Estimated by a model fitted to DFT

Pm-3m BaSnO3(100) on I-42d AgGaS2(101) | ML-r2SCAN+rVV10 | work of separation 1.14 J/m²
Pb(111) bonded to BaO-terminated BaZrO₃(001) | ML-r2SCAN+rVV10 (remark: this method failed a lab check: a work of adhesion's change between two substrates) | work of separation 0.56 J/m²
TiAl3-type NbGa₃(101) covered by 3C-Ag(100) | ML-r2SCAN+rVV10 | work of separation 2.18 J/m²
face-centered cubic Pd(111) covered by rhombohedral Ni₃C(01-12) | ML-r2SCAN+rVV10 | work of separation 3.95 J/m²
cubic perovskite KTaO₃(110) covered by cubic ZrOS(110) | ML-r2SCAN+rVV10 | work of separation 1.36 J/m²
orthorhombic YSi(111) covered by cubic LuPd(100) | ML-r2SCAN+rVV10 | work of separation 2.55 J/m²
tetragonal Bi₂O₂Se(101) covered by tetragonal Pt₂Si(101) | ML-r2SCAN+rVV10 (remark: this method failed a lab check: work of separation) | work of separation 0.92 J/m²
orthorhombic KAs(001) covered by monoclinic Ga₂Se₃(010) | ML-r2SCAN+rVV10 | work of separation 0.77 J/m²
cubic perovskite RbGeI₃(110) covered by hexagonal YSi₂(10-10) | ML-r2SCAN+rVV10 (remark: this method failed a lab check: work of separation) | work of separation 0.27 J/m²
defect chalcopyrite ZnAl₂Te₄(100) covered by tetragonal AgAlS₂(101) | ML-r2SCAN+rVV10 | work of separation 0.31 J/m²
tetragonal Ta₂B(001) covered by B2 LiTl(110) | ML-r2SCAN+rVV10 | work of separation 2.31 J/m²
hexagonal NbN(10-10) covered by rutile-type IrO₂(110) | ML-r2SCAN+rVV10 | work of separation 1.73 J/m²
P63/mmc V2AlC(0001) on Pnma BaCu2Se2(001) | ML-r2SCAN+rVV10 (remark: this method failed a lab check: work of separation) | work of separation 3.24 J/m²
cubic YSb(100) covered by body-centered tetragonal Pa(101) | ML-r2SCAN+rVV10 | work of separation 2.01 J/m²
face-centered cubic Pb(111) covered by hexagonal close-packed Lu(0001) | ML-r2SCAN+rVV10 | work of separation 2.25 J/m²
P4/mmm BaNb4O6(001) on P-3m1 ZrTe2(0001) | ML-r2SCAN+rVV10 | work of separation 0.9 J/m²
P6/mmm ZrB2(10-11) on R-3m BaSiF6(11-20) | ML-r2SCAN+rVV10 (remark: this method failed a lab check: work of separation) | work of separation 0.58 J/m²
full-Heusler Co₂MnAl(100) covered by tetragonal TaO₂(100) | ML-r2SCAN+rVV10 | work of separation 2.35 J/m²
Pm-3m PaIr3(110) on Pnnm InS(010) | ML-r2SCAN+rVV10 (remark: this method failed a lab check: work of separation) | work of separation 2.92 J/m²
cubic LiCl(100) covered by monoclinic Ta₆S(10-1) | ML-r2SCAN+rVV10 (remark: this method failed a lab check: work of separation) | work of separation 0.66 J/m²
Pmmn Cu3Ge(001) on P21/m TiS3(001) | ML-r2SCAN+rVV10 (remark: this method failed a lab check: work of separation) | work of separation 0.8 J/m²
rhombohedral BiAlO₃(11-20) covered by cubic YIr₂(110) | ML-r2SCAN+rVV10 (remark: this method failed a lab check: work of separation) | work of separation 3.13 J/m²
rutile-type IrO₂(100) covered by hexagonal HfB₂(10-11) | ML-r2SCAN+rVV10 | work of separation 4.3 J/m²
hexagonal Ti₂InN(0001) covered by tetragonal TiAl₃(112) | ML-r2SCAN+rVV10 | work of separation 4.01 J/m²